Estimates, from a fitted model

# ML-estimated band gap energy [eV]; ML-estimated total thermal conductivity [W/(m K)]; ML-estimated linear thermal expansion coefficient [10⁻⁶/K]; ML-estimated static dielectric constant
potassium barium terbium oxide KBaTb5O9 4.71 1.50 11 19
Sr0.9Cu0.1ZnO2 [Pnma] 2.83 2.41 11 12
scandium barium telluride Sc2BaTe4 0.99 1.13 15 18
CsCu4.85Ag0.15Se3 1.13 0.393 26 13
rubidium sodium aluminum arsenide Rb2NaAlAs2 1.38 0.87 25 12
Ga2Li2GeSe6 2.61 2.04 11 9
RbDy2Cl4.2F2.8 6.81 1.26 22 8
RbI0.9Cl0.1O4 3.72 1.28 47 5.7